| Compound | Symmetry | Functional | Result |
|---|---|---|---|
| bismuth mercury selenide Bi2HgSe4 | C2/m, No. 12 | ML-r2SCAN+rVV10 | me* along c 0.38 mₑ |
| magnesium palladium tin silicide Mg4PdSnSi2 | I-4m2, No. 119 | ML-r²SCAN | bulk modulus divided by modulus of rigidity 2.20 |